Estimated by a model fitted to DFT

orthorhombic NiFe2O4(100) [spinel (110)]/tetragonal PbTiO3(100) junction by ML-r2SCAN+rVV10 -> work of separation 1.5 J/m²
fcc Pd(100)/MAX-phase Ti2GaN(0001) junction by ML-r2SCAN+rVV10 -> work of separation 5.6 J/m²
hexagonal Ti2InN(10-10)/cubic LaSb(100) junction by ML-r2SCAN+rVV10 -> work of separation 1.1 J/m²
marcasite-type NiSb2(010)/monoclinic Ga2Se3(010) junction by ML-r2SCAN+rVV10 (remark: this method failed a lab check: work of separation) -> work of separation 0.9 J/m²
cubic Fe(110)/hexagonal NbN(10-11) junction by ML-r2SCAN+rVV10 -> work of separation 4 J/m²
Ca(001) deposited on rock salt-structured VN(001) by ML-r2SCAN+rVV10 (remark: this method has passed no lab check, and failed one on pairs that react) -> work of separation 1.5 J/m²
cubic LaCd(110)/cubic FeCo(110) junction by ML-r2SCAN+rVV10 -> work of separation 3 J/m²
cubic SrO(100)/spinel Co3O4(100) junction by ML-r2SCAN+rVV10 -> work of separation 1.7 J/m²
Cmcm NiB(010) on R-3m CaCN2(01-12) by ML-r2SCAN+rVV10 (remark: this method failed a lab check: work of separation) -> work of separation 0.8 J/m²
β′-TaRu(101)/cubic TiN(100) junction by ML-r2SCAN+rVV10 -> work of separation 3.4 J/m²
Im-3m Na(100) on Fm-3m K2Te(111) by ML-r2SCAN+rVV10 (remark: this method failed a lab check: work of separation) -> work of separation 0.2 J/m²
cubic ZrRu(111)/fcc Pd(111) junction by ML-r2SCAN+rVV10 -> work of separation 4.4 J/m²
Pmc21 AlGaN2(010) [wurtzite (10-10)] on P4/nmm Ba2OTe(001) by ML-r2SCAN+rVV10 -> work of separation 1.2 J/m²
orthorhombic Y3Ge4(001)/orthorhombic Pd7Se4(010) junction by ML-r2SCAN+rVV10 -> work of separation 3.1 J/m²
trigonal Sb2Te(0001)/tetragonal Pd4S(001) junction by ML-r2SCAN+rVV10 -> work of separation 2.2 J/m²
hexagonal MoN(10-11)/413 MAX phase AlTi4N3(0001) junction by ML-r2SCAN+rVV10 -> work of separation 5 J/m²
P42/mnm RuO2(110) on Fd-3m C(100) by ML-r2SCAN+rVV10 (remark: this method failed a lab check: work of separation) -> work of separation 3.3 J/m²
cubic CeO2(111)/trigonal CaCd2As2(0001) junction by ML-r2SCAN+rVV10 -> work of separation 0.6 J/m²
cubic ScAuSn(110)/trigonal MgCl2(0001) junction by ML-r2SCAN+rVV10 -> work of separation 0.3 J/m²
Ta(110) deposited on TaN-ended TaN(11−21) (ε-TaN type) by ML-r2SCAN+rVV10 (remark: this method has passed no lab check, and failed one on pairs that react) -> work of separation 4.3 J/m²
Ce(001) deposited on anti-CdI2-structured Nb2C(01−11) by ML-r2SCAN+rVV10 (remark: this method has passed no lab check, and failed one on pairs that react) -> work of separation 3 J/m²
Fd-3m YIr2(111) on R-3m MgB9N(0001) by ML-r2SCAN+rVV10 (remark: this method failed a lab check: work of separation) -> work of separation 4.2 J/m²
tetragonal YSi2(101)/B2 TiRe(111) junction by ML-r2SCAN+rVV10 -> work of separation 5 J/m²
P6/mmm CoSn(10-10) on Pbam Ru5Si3(010) by ML-r2SCAN+rVV10 -> work of separation 4.4 J/m²
tetragonal TiGa3(101)/AlB2-type YSi2(11-20) junction by ML-r2SCAN+rVV10 -> work of separation 2 J/m²
P4/nmm HfSiS(001) on Fm-3m Cs2SnCl6(100) by ML-r2SCAN+rVV10 (remark: this method failed a lab check: work of separation) -> work of separation 0.2 J/m²
tetragonal CuAl2(211)/SnSe(010) (Cmcm) junction by ML-r2SCAN+rVV10 (remark: this method failed a lab check: work of separation) -> work of separation 0.8 J/m²
fcc Ag(111)/C15 ScNi2(100) junction by ML-r2SCAN+rVV10 -> work of separation 2.7 J/m²
P2/c ZnWO4(010) on R-3c GaBO3(10-11) by ML-r2SCAN+rVV10 -> work of separation 0.9 J/m²
fcc Co(100)/hexagonal Sc2O2S(0001) junction by ML-r2SCAN+rVV10 (remark: this method failed a lab check: work of separation) -> work of separation 1.3 J/m²
Fm-3m TiC(100) on P213 FeSi(110) by ML-r2SCAN+rVV10 (remark: this method failed a lab check: work of separation) -> work of separation 3 J/m²
δ-ZnCl2(110)/trigonal CuScS2(11-20) junction by ML-r2SCAN+rVV10 -> work of separation 0.6 J/m²